| Crystal | Symmetry | Functional | ε″ (interband, 1.25 eV) |
|---|---|---|---|
| Zr$_{3}$TaGe$_{3}$O$_{4}$ | C2, no. 5 | ML-r²SCAN | 14.1 |
| ordered Ga$_{0.75}$Al$_{0.25}$Zn$_{3}$ | P4/mmm, no. 123 | ML-r²SCAN | 17.7 |
| BaNi$_{6}$Bi$_{2}$ | C2/m, no. 12 | ML-r2SCAN+rVV10 | 26.5 |
| ScSiBi$_{4}$ | P2/c, no. 13 | ML-r2SCAN+rVV10 | 38.3 |
| Sc$_{2}$VFeC$_{4}$ | Immm, no. 71 | ML-r²SCAN | 23.4 |
| V$_{3}$Cu$_{10}$Ge$_{2}$As$_{2}$I$_{2}$ | R-3m, no. 166 | ML-r²SCAN | 16.5 |
| La$_{4}$PdSn$_{3}$ | Pmm2, no. 25 | ML-r²SCAN | 20.9 |
| Zr$_{6}$As$_{2}$O | C2/m, no. 12 | ML-r²SCAN | 27.6 |
| Ni5In4Sb | P4/mmm | ML-r²SCAN | 13.8 |
| Y$_{3}$Ni$_{2}$Ge$_{9}$ | Immm, no. 71 | ML-r²SCAN | 35.4 |
| Zr$_{2}$IrB | Imm2, no. 44 | ML-r²SCAN | 31.7 |
| Mn$_{2}$VInB$_{8}$ | Cmmm, no. 65 | ML-r²SCAN | 26.6 |
| Ho$_{5}$Cr$_{2}$In$_{4}$ | R-3, no. 148 | ML-r²SCAN | 26.3 |
| SrCu5Au7 | Imm2 | ML-r²SCAN | 27.7 |
| Ga$_{4}$AgGe$_{12}$ | Im-3m, no. 229 | ML-r²SCAN | 41.0 |
| SrCa$_{2}$Y$_{4}$V$_{2}$Ge$_{4}$ | I4/mmm, no. 139 | ML-r²SCAN | 16.0 |